Output of a DFT surrogate for known or invented materials

[ML-DFT-HSE06] GeO₂ in Pca2₁, #29, cobalt replacing germanium (remark: further charges may be stable): transition level above valence band (+1/0) = 0.57 eV
[ML-DFT-r2SCAN] Ti3Mn4In in R-3m, (11-20) surface: work function = 4.32 eV
[ML-r2SCAN+rVV10] ordered Sc₂Te₂.₅S₀.₅ (110) in Imma, #74: work function = 5.11 eV
[ML-DFT-HSE06] WPt₃Te₂N₆ in Imm2, #44: predicted band gap = 0.00 eV